Estimates for ideal, clean interfaces

ML-predicted r2SCAN+rVV10 run on film of tetragonal YSi2 (101) on rhombohedral SbI3 (01-12) (remark: this method failed a lab check: work of separation) finished: work per unit area to separate the interface into two free surfaces = 1.53 J m⁻²
ML-predicted r2SCAN+rVV10 run on film of hexagonal TaSi2 (10-11) on orthorhombic InS (010) (remark: this method failed a lab check: work of separation) finished: work per unit area to separate the interface into two free surfaces = 1.72 J m⁻²
ML-predicted r2SCAN+rVV10 run on film of B20 PdGa (111) on tetragonal CoPt (101) finished: work per unit area to separate the interface into two free surfaces = 3.08 J m⁻²
ML-predicted r2SCAN+rVV10 run on Pm-3m Cu3Au(100) on I4/mmm CaO2(001) (remark: this method failed a lab check: work of separation) finished: work per unit area to separate the interface into two free surfaces = 3.5 J m⁻²
ML-predicted r2SCAN+rVV10 run on P63/mmc Ti2AlC(0001) on R3m KBrO3(11-20) (remark: this method failed a lab check: work of separation) finished: work per unit area to separate the interface into two free surfaces = 8.2 J m⁻²
ML-predicted r2SCAN+rVV10 run on film of cubic TiN (100) on hexagonal MnAs (10-11) finished: work per unit area to separate the interface into two free surfaces = 1.32 J m⁻²
ML-predicted r2SCAN+rVV10 run on Fm-3m Ag(100) on P4/mmm MnPt(001) finished: work per unit area to separate the interface into two free surfaces = 3.28 J m⁻²
ML-predicted r2SCAN+rVV10 run on Fd-3m ScNi2(100) on P42/mnm ZnSb2O6(100) (remark: this method failed a lab check: work of separation) finished: work per unit area to separate the interface into two free surfaces = 4.66 J m⁻²
ML-predicted r2SCAN+rVV10 run on film of fcc Cu (100) on cubic ZrB12 (100) finished: work per unit area to separate the interface into two free surfaces = 3.51 J m⁻²
ML-predicted r2SCAN+rVV10 run on film of trigonal PtSe2 (0001) on rhombohedral Zr3O (0001) finished: work per unit area to separate the interface into two free surfaces = 2.35 J m⁻²
ML-predicted r2SCAN+rVV10 run on film of tetragonal Ag2BaGeS4 (110) on M-LiTa3O8 (110) finished: work per unit area to separate the interface into two free surfaces = 0.59 J m⁻²
ML-predicted r2SCAN+rVV10 run on film of hexagonal Mg (10-10) on rhombohedral Bi (0001) finished: work per unit area to separate the interface into two free surfaces = 0.69 J m⁻²